Estimates, from a fitted model

Columns: ML-estimated shear modulus [gigapascals]; ML-estimated thermal conductivity [W/(m K)]; ML-estimated volume per atom [Å³]; ML-estimated linear thermal expansion coefficient [10⁻⁶/K]
Ti2Ni-type CoHf<sub>2</sub>: 34 8.7 17.97 10.6
Sr<sub>1.85</sub>Ca<sub>0.15</sub>H<sub>8</sub>IrO<sub>8</sub>: 22 1.39 9.61 18.5
HSe<sub>3</sub>O: 7.9 1.16 20.0 25.6
Zr<sub>3</sub>P<sub>4</sub>: 68 5.4 17.48 10.0
NbPCe: 56 5.4 20.9 9.4
Cd<sub>2</sub>BaC<sub>2</sub>: 30 4.18 20.7 13.3
Cu<sub>9</sub>V<sub>4</sub>I<sub>2</sub>O<sub>18</sub>: 31 1.70 13.24 10.3
Sc2Ti2Mn2Sb4Pd5: 35 5.4 17.71 14.0